Q: What does ML-r2SCAN+rVV10 give for a stack of two NbFeTe2 monolayers (remark: this method failed a lab check)?
A: The work of separation W_sep is 0.36 J m⁻².

Task: estimate the ML-r2SCAN+rVV10 result for bilayer MgGa2Se4 (remark: this method failed a lab check).
Answer: work of separation W_sep 0.25 J m⁻²

Task: estimate the ML-r2SCAN+rVV10 result for a stack of two NiTe2Br2 monolayers (remark: this method failed a lab check).
Answer: work of separation W_sep 0.28 J m⁻²

Task: estimate the ML-r2SCAN+rVV10 result for bilayer KOs2O4(OH) (remark: this method failed a lab check).
Answer: work of separation W_sep 0.59 J m⁻²

Task: estimate the ML-r2SCAN+rVV10 result for a stack of two TeP2S6 monolayers (remark: this method failed a lab check).
Answer: work of separation W_sep 0.24 J m⁻²

Task: estimate the ML-r2SCAN+rVV10 result for a stack of two WS2 monolayers (remark: this method failed a lab check).
Answer: work of separation W_sep 0.34 J m⁻²

Q: What does ML-r2SCAN+rVV10 give for a stack of two NbTaTe4 monolayers (remark: this method failed a lab check)?
A: The work of separation W_sep is 0.38 J m⁻².

Task: estimate the ML-r2SCAN+rVV10 result for a stack of two CoSi2N2S2 monolayers (remark: this method failed a lab check).
Answer: work of separation W_sep 0.28 J m⁻²

Q: What does ML-r2SCAN+rVV10 give for bilayer TiGeSe4 (remark: this method failed a lab check)?
A: The work of separation W_sep is 0.32 J m⁻².

Q: What does ML-r2SCAN+rVV10 give for bilayer Gd2Te5 (remark: this method failed a lab check)?
A: The work of separation W_sep is 0.38 J m⁻².

Q: What does ML-r2SCAN+rVV10 give for a stack of two MoBr monolayers (remark: this method failed a lab check)?
A: The work of separation W_sep is 0.27 J m⁻².

Q: What does ML-r2SCAN+rVV10 give for a stack of two ZnTeO3(H2O) monolayers (remark: this method failed a lab check)?
A: The work of separation W_sep is 0.38 J m⁻².

Task: estimate the ML-r2SCAN+rVV10 result for bilayer InBr3 (remark: this method failed a lab check).
Answer: work of separation W_sep 0.18 J m⁻²

Task: estimate the ML-r2SCAN+rVV10 result for bilayer NiI2O6 (remark: this method failed a lab check).
Answer: work of separation W_sep 0.75 J m⁻²

Q: What does ML-r2SCAN+rVV10 give for a stack of two SbSeO4(OH) monolayers (remark: this method failed a lab check)?
A: The work of separation W_sep is 0.34 J m⁻².

Task: estimate the ML-r2SCAN+rVV10 result for a stack of two TaYTe4 monolayers (remark: this method failed a lab check).
Answer: work of separation W_sep 0.31 J m⁻²

Q: What does ML-r2SCAN+rVV10 give for a stack of two FeP2O4 monolayers (remark: this method failed a lab check)?
A: The work of separation W_sep is 0.30 J m⁻².

Task: estimate the ML-r2SCAN+rVV10 result for bilayer OsCoSO6 (remark: this method failed a lab check).
Answer: work of separation W_sep 0.41 J m⁻²

Task: estimate the ML-r2SCAN+rVV10 result for a stack of two InGeTe monolayers (remark: this method failed a lab check).
Answer: work of separation W_sep 0.25 J m⁻²

Task: estimate the ML-r2SCAN+rVV10 result for a stack of two SnAs2Se4 monolayers (remark: this method failed a lab check).
Answer: work of separation W_sep 0.33 J m⁻²

Q: What does ML-r2SCAN+rVV10 give for bilayer Sc2I5 (remark: this method failed a lab check)?
A: The work of separation W_sep is 0.20 J m⁻².

Task: estimate the ML-r2SCAN+rVV10 result for bilayer VI3 (remark: this method failed a lab check).
Answer: work of separation W_sep 0.21 J m⁻²

Q: What does ML-r2SCAN+rVV10 give for a stack of two InGeTe3 monolayers (remark: this method failed a lab check)?
A: The work of separation W_sep is 0.26 J m⁻².

Task: estimate the ML-r2SCAN+rVV10 result for a stack of two AgHfSO3F3 monolayers (remark: this method failed a lab check).
Answer: work of separation W_sep 0.35 J m⁻²

Task: estimate the ML-r2SCAN+rVV10 result for bilayer HgPSe3 (remark: this method failed a lab check).
Answer: work of separation W_sep 0.27 J m⁻²

Task: estimate the ML-r2SCAN+rVV10 result for bilayer ZrCaTe (remark: this method failed a lab check).
Answer: work of separation W_sep 0.39 J m⁻²

Q: What does ML-r2SCAN+rVV10 give for a stack of two GeBi2Te4 monolayers (remark: this method failed a lab check)?
A: The work of separation W_sep is 0.31 J m⁻².

Task: estimate the ML-r2SCAN+rVV10 result for bilayer LiAsP2Se6 (group 148) (remark: this method failed a lab check).
Answer: work of separation W_sep 0.26 J m⁻²

Q: What does ML-r2SCAN+rVV10 give for a stack of two ThS3 monolayers (remark: this method failed a lab check)?
A: The work of separation W_sep is 0.28 J m⁻².

Q: What does ML-r2SCAN+rVV10 give for a stack of two PtC4N2H8O4 monolayers (remark: this method failed a lab check)?
A: The work of separation W_sep is 0.40 J m⁻².

Q: What does ML-r2SCAN+rVV10 give for a stack of two TaIrTe4 monolayers (remark: this method failed a lab check)?
A: The work of separation W_sep is 0.35 J m⁻².

Task: estimate the ML-r2SCAN+rVV10 result for a stack of two NbTe2 monolayers (remark: this method failed a lab check).
Answer: work of separation W_sep 0.45 J m⁻²